Approximate values: calculated results with some random noise added.

Density functional theory with approximate r²SCAN puts the vacancy–solute binding energy (positive values indicate attraction) for vacancy-assisted diffusion of substitutional Pd on Nb sites in bcc niobium at 0.23 eV.
Applied to carbon substituted for arsenic or phosphorus at the interface between In0.5Al0.5As and the InP(001) substrate (at a coverage of 0.72 × 10¹⁴ atoms cm⁻²), approximate r²SCAN gives the bulk-to-interface segregation energy ΔE_seg (InP bulk reference) as -0.32 eV.
The entry for a complex of Ge on the Y site and Ca on the Y site in cubic yttrium oxide records the approximate HSE E_b (neutral defects, positive = bound) as about 3.9 eV.
In this work, the E_b (neutral defects, positive = bound) for a complex of a H interstitial and an O vacancy in α-tin monoxide (P4/nmm, no. 129) (remark: the atom fills the vacancy) at the approximate HSE level is 0.93 eV.
The table lists the approximate r2SCAN (VASP, relaxed, cutoff ev: 500) E_seg relative to the bulk for interstitial C in an amorphous Ti0.50Si0.50 contact film on Si (site 2, coordinated to 1 Ti, sample 4) as -1.16 eV.
Result for the CaHfO3/Ba0.5Sr0.5TiO3 interface, pseudomorphic on SrTiO3(001) (remark: this method failed a lab check: barrier for electrons), approximate dielectric-dependent hybrid + SOC level, conduction-band offset (Ba0.5Sr0.5TiO3 minus CaHfO3): -2.85 eV.
The entry for a film of Ba3W2O9 (11-23) on Sc2Si2O7 (110) records the approximate r2SCAN+rVV10 with HSE06 band edges valence-band offset (Ba3W2O9 minus Sc2Si2O7) as about 0.46 eV.
Going by approximate r²SCAN, the double acceptor level (-/2-) above E_v for a complex of Zr on the Al site and Mg on the Al site in wurtzite aluminum nitride (P6_3mc, no. 186) (remark: at or just beyond a band edge in HSE06) should be 4.87 eV.
Entry for a film of Cu2ZnGeSe4 (001) on SrO (100): approximate r2SCAN+rVV10 with HSE06 band edges valence-band offset (Cu2ZnGeSe4 minus SrO) = 0.7 eV.
Within approximate r2SCAN+rVV10 with HSE06 band edges, the valence-band offset (CaMg2Sb2 minus CaO2) for P-3m1 CaMg2Sb2(0001) on I4/mmm CaO2(001) comes to about 3.27 eV.
